Values estimated by a neural network for possibly hypothetical materials (not first-principles results).

* Pt2IrGa3 (space group Cm): ML-r²SCAN average interband ε₂ between 800 and 2500 nm 28.6
* TlCr2F6 (space group C2), at 300 K: ML-r2SCAN+U four-phonon scattering as a percentage of all scattering of heat-carrying phonons 23.6